Surrogate-model predictions

* R-3m HgIn(11-20) on I-42d CuPN2(100): surrogate r²SCAN+rVV10 (remark: this method failed a lab check: work of separation) work of separation 1.88 J/m^2
* Pm-3m VRh3(100) on I41md NbAs(001): surrogate r²SCAN+rVV10 work of separation 4.81 J/m^2
* cubic TiRu (110)/TiSi₂ (010) (Fddd) stack: surrogate r²SCAN+rVV10 work of separation 3.62 J/m^2
* I4/mmm Pt2Si(100) on P21/c NdS2(100): surrogate r²SCAN+rVV10 (remark: this method failed a lab check: work of separation) work of separation 1.34 J/m^2
* Pb(001) on Ta-ended TaN(0001) (ε-TaN structure): surrogate r²SCAN+rVV10 (remark: this method has passed no lab check, and failed one on pairs that react) work of separation 3.02 J/m^2
* hexagonal WC (112̄0)/cubic Rh (110) stack: surrogate r²SCAN+rVV10 work of separation 4.81 J/m^2
* cubic Co₂MnSi (110)/tetragonal MgSiAs₂ (110) stack: surrogate r²SCAN+rVV10 (remark: this method failed a lab check: work of separation) work of separation 1.95 J/m^2
* hexagonal FeSn (101̄0)/orthorhombic Cu₃Al (100) stack: surrogate r²SCAN+rVV10 work of separation 2.41 J/m^2
* monoclinic MoO₂ (101̄)/cubic Na₂Se (111) stack: surrogate r²SCAN+rVV10 (remark: this method failed a lab check: work of separation) work of separation 0.62 J/m^2
* W (110) (Pm3̄n)/trigonal SiTe₂ (101̄0) stack: surrogate r²SCAN+rVV10 work of separation 3.24 J/m^2
* interface between Al (001) and Sn-terminated 211 MAX-type Zr₂SnC (0001): surrogate r²SCAN+rVV10 (remark: this method has passed no lab check, and failed one on pairs that react) work of separation 2 J/m^2
* interface between Pt (111) and rock salt-type CaO (110): surrogate r²SCAN+rVV10 (remark: this method failed a lab check: a work of adhesion's change between two substrates) work of separation 1.85 J/m^2
* Pnma Ru2Si(010) on F-43m SiC(110): surrogate r²SCAN+rVV10 (remark: this method failed a lab check: work of separation) work of separation 3.8 J/m^2
* W (111) (Im3̄m)/tetragonal NbPd₃ (001) stack: surrogate r²SCAN+rVV10 work of separation 4.89 J/m^2
* cubic AlSb (100)/cubic Na₃OCl (100) stack: surrogate r²SCAN+rVV10 work of separation 1.71 J/m^2
* cubic ThN (111)/orthorhombic WTe₂ (001) stack: surrogate r²SCAN+rVV10 work of separation 1.75 J/m^2
* cubic YPd₃ (111)/rhombohedral Ba₃V₂O₈ (0001) stack: surrogate r²SCAN+rVV10 (remark: this method failed a lab check: work of separation) work of separation 1.2 J/m^2
* cubic Ag₂O (100)/cubic BaS (100) stack: surrogate r²SCAN+rVV10 work of separation 1.76 J/m^2
* cubic TmAu (110)/cubic Nb₃Al₂C (110) stack: surrogate r²SCAN+rVV10 work of separation 2.96 J/m^2
* hexagonal V₂AlC (0001)/hexagonal YSi₂ (101̄1) stack: surrogate r²SCAN+rVV10 work of separation 3.7 J/m^2
* cubic MgCu₂ (110)/cubic Co (110) stack: surrogate r²SCAN+rVV10 work of separation 3.78 J/m^2
* hexagonal Zr (101̄0)/trigonal PtTe₂ (0001) stack: surrogate r²SCAN+rVV10 work of separation 2.49 J/m^2
* orthorhombic BaAg₂ (011)/cubic TmTl (111) stack: surrogate r²SCAN+rVV10 work of separation 1.36 J/m^2
* tetragonal NbPd₃ (101)/tetragonal W₅Si₃ (101) stack: surrogate r²SCAN+rVV10 work of separation 4.78 J/m^2
* rhombohedral BaGeF₆ (112̄0)/tetragonal SrO₂ (001) stack: surrogate r²SCAN+rVV10 work of separation 0.43 J/m^2
* interface between W (110) and B-type pentoxide-type Ta₂O₅ (110): surrogate r²SCAN+rVV10 (remark: this method failed a lab check: a work of adhesion's change between two substrates) work of separation 1.65 J/m^2
* cubic HoHg (110)/cubic ErMg (111) stack: surrogate r²SCAN+rVV10 work of separation 2.17 J/m^2
* Cmcm LaRh(010) on Fm-3m Al(100): surrogate r²SCAN+rVV10 work of separation 2.66 J/m^2
* hexagonal WSe₂ (0001)/rhombohedral KPrO₂ (0001) stack: surrogate r²SCAN+rVV10 work of separation 0.27 J/m^2
* tetragonal Pd₄S (100)/orthorhombic Bi₂TeO₆ (110) stack: surrogate r²SCAN+rVV10 (remark: this method failed a lab check: work of separation) work of separation 1.65 J/m^2
* interface between Ag (111) and rock salt-type CaO (110): surrogate r²SCAN+rVV10 (remark: this method failed a lab check: a work of adhesion's change between two substrates) work of separation 1.21 J/m^2
* cubic GaP (111)A/trigonal MgBe₂N₂ (0001) stack: surrogate r²SCAN+rVV10 work of separation 0.51 J/m^2